Estimates, from a fitted model

# ML-estimated E_g [electronvolts]
S5 Sm2 Zr1: 1.7
Cl1 I3 O4 Tb4: 4.6
BaY$_{0.95}$Sc$_{0.05}$Si$_{4}$N$_{7}$ (P6$_{3}$mc): 4.9
Y$_{0.13}$Ga$_{0.87}$N: 3.2
Rb$_{2}$Cu$_{0.9}$Ca$_{0.1}$Mo$_{2}$O$_{6}$ (R$\bar{3}$m): 1.5
Na1 Nb1 O7 S2: 3.5
Li3 Sb2 Tm1: 0.51
Si$_{0.25}$Sn$_{0.75}$Se$_{2}$: 1.6
Na$_{3.8}$Li$_{0.2}$O$_{3}$: 3.0
Ge0.1Si0.9As2: 1.1
Dy$_{2}$S$_{0.75}$O$_{2.25}$ (Ia$\bar{3}$): 4.2
Nb1 O2 P1 Sr1: 1.1
Y2.99Ti3Al0.01O10F (P21/c): 3.5
Ge1 Mg2 S4: 3.2
In$_{2.8}$Ga$_{1.2}$SnS$_{7}$: 2.3
Ag1 Cd1 Ga1 Te3: 1.2